FeCo₄Ni₃ (Pmmm) / ML-r²SCAN (remark: without LO-TO splitting) / maximum zone-center phonon frequency (no LO-TO splitting) 295 cm^-1
In₀.₃₁₂₅Ga₀.₆₈₇₅As₀.₈₁₂₅Sb₀.₁₈₇₅/InAs₁₋ₓPₓ (x = 0.5625) interface, pseudomorphic on GaAs(001) / ML-HSE06 with spin–orbit coupling (remark: this method failed a lab check) / barrier height for electrons going from In₀.₃₁₂₅Ga₀.₆₈₇₅As₀.₈₁₂₅Sb₀.₁₈₇₅ to InAs₀.₄₃₇₅P₀.₅₆₂₅ -0.10 eV
TeMgO3 (R-3), (0001) surface / ML-r²SCAN / ionization potential (IP) 5.52 eV
Ni2Au (Immm) / ML-GGA-PBEsol / electron-phonon resistivity at 300 K 4.46 μΩ·cm
Y2BeAlBO7 (P21) / ML-r²SCAN, quasi-harmonic to first order / average linear CTE at 300 K (r2SCAN) 6.5 ppm/K
Ta₃Ga₂ (P4/mbm), (1 1 0)-oriented surface / ML-GGA-PBEsol / electron work function 4.50 eV
Al₁₈GaSi₃Pt₆ (R3m), (112̄0)-oriented surface / ML-r²SCAN / electron work function 4.40 eV
Ta₂ZrCCo₂ (Amm2) / ML-r²SCAN / electron-phonon resistivity at 300 K 94 μΩ·cm
NSnBiS (Cc) / ML-r²SCAN+rVV10 / E_f -0.14 eV per atom
a-Al₂O₃/crystalline Ta₃NbN₄ interface, interfacial oxygen 2 nm⁻² / ML-r²SCAN (remark: a learned potential made the glass; this method failed a lab check) / gate electrode EWF 4.44 eV
AgRhSe₂ (I4̄2d), Ag vacancy (V_{Ag}) diffusion, ion charge: 1, path: the easiest / ML-HSE06 on a learned potential's paths / migration energy barrier 0.37 eV
Cd(0001) on SiO2(111) (α-cristobalite structure) / ML-r²SCAN+rVV10 (remark: this method failed a lab check) / work of separation 0.45 J/m^2